Output of a DFT surrogate for possibly hypothetical materials

- FeLi2O4Sc (P-1): ML-r2SCAN (remark: without LO-TO splitting) highest-frequency Γ mode without LO–TO splitting 623 1/cm